Properties predicted by machine learning for possibly hypothetical materials (not simulated directly):

Within ML-r²SCAN, Mg₈Ti₈Bi₂W₇O₄₈ (space group R3) is found to have a mean κ_lat at 300 K with no phonon–isotope scattering (r2SCAN phonon BTE) of 2.6 W/m·K.
Within ML-r²SCAN, I in Ru at 900 K is found to have a free energy of solute segregation to grain boundaries of -1.4 eV.
Hf3Bi on amorphous SiO2 was studied in ML-r²SCAN (remark: a learned potential made the glass; this method failed a lab check), where its Φ_m,eff equals 4.0 eV.
Y(0001) on a rock salt-structured TiN(110) substrate was studied in ML-r2SCAN+rVV10 (remark: this method failed a lab check), where its interface separation energy equals 3.5 J m-2.